Estimated by a model fitted to DFT

At the ML-predicted HSE06 level, the Al-Na pair (Al_Ca–Na_Ca) in CaF2 (space group Fm-3m, #225) shows a binding energy of the complex (Al_Ca• + Na_Ca′ → (Al_Ca–Na_Ca)×, > 0 is attractive) of 0.62 eV. According to ML-estimated HSE06, the B-In pair (B_Si–In_Si) in N2OSi2 (space group Cmc21, #36) has a binding energy of the complex (neutral pair from neutral constituents, > 0 is attractive) of 1.02 eV. At the ML-predicted HSE06 level, the Zn-O pair (Zn_Ga–O_i) in monoclinic Ga2O3 shows a binding energy of the complex (Zn_Ga′ + O_i′′ → (Zn_Ga–O_i)′′′, > 0 is attractive) of -0.63 eV. According to ML-HSE06, Al on Hf's site next to Mo on Hf's site in monoclinic HfO2 (space group P21/c) (remark: shallow levels aren't counted) has an E(2-/1-) - E_VBM of 4.75 eV. At the ML-predicted HSE06 level, the S-Ti pair (S_O–Ti_La) in hexagonal La2O3 shows a binding energy of the complex (n-type limit, EF = Ec, > 0 is attractive) of 0.81 eV. According to surrogate HSE06, C migration by the interstitial mechanism in GaAs (space group F-43m) (zinc-blende, charge +2) has a migration barrier of 1.1 eV. At the surrogate HSE06 level, the Ge-Zn pair (Ge_Si–Zn_Si) in 4H-CSi shows a binding energy of the complex (Ge_Si× + Zn_Si′′ → (Ge_Si–Zn_Si)′′, > 0 is attractive) of -0.08 eV. At the ML-estimated HSE06 level, the Ge-Zn pair (Ge_In–Zn_Ga) in GaInO4Zn (space group P2/m, #10) (ordered alloy structure) (remark: shallow levels aren't counted) shows an E(0/1+) - E_VBM of 0.37 eV. At the surrogate r²SCAN level, vanadium hopping between interstitial positions in zinc-blende SZn (space group F-43m, #216) (neutral charge state) shows a migration barrier of 1.05 eV. At the ML-estimated HSE06 level, the Cl-Zn pair (Cl_N–Zn_Al) in AlN (remark: shallow levels aren't counted) shows an E(1-/1+) - E_VBM of 5.24 eV. At the surrogate HSE06 level, the S-N pair (S_P–N_i) in InP (remark: shallow levels aren't counted) shows an E(0/1+) - E_VBM of 0.28 eV. At the ML-estimated HSE06 level, the Br-vacancy pair (Br_Te–v_Te) in CdTe shows a binding energy of the complex (Br_Te• + v_Te•• → (Br_Te–v_Te)•••, > 0 is attractive) of -0.38 eV. At the surrogate HSE06 level, Si hopping between interstitial positions in diamond-cubic C (space group Fd-3m, #227) (2- charge state) shows a migration barrier of 4.48 eV. At the estimated HSE06 level, the Sr-Ta pair (Sr_Mo–Ta_Mo) in molybdenite (MoS2) (space group P63/mmc, #194) shows a binding energy of the complex (Sr_Mo′ + Ta_Mo′ → (Sr_Mo–Ta_Mo)′′, > 0 is attractive) of -0.23 eV. At the ML-predicted HSE06 level, the Ag-Na pair (Ag_Sn–Na_Sn) in tetragonal rutile O2Sn shows a binding energy of the complex (Ag_Sn• + Na_Sn× → (Ag_Sn–Na_Sn)•, > 0 is attractive) of 1.58 eV. According to estimated HSE06, the Zr-Cl pair (Zr_Si–Cl_i) in Si has a binding energy of the complex (neutral pair from neutral constituents, > 0 is attractive) of 0.47 eV.